Ta3TeI3Br4 (P3m1) was studied in ML-HSE06, where its estimated E_g equals 1.44 eV.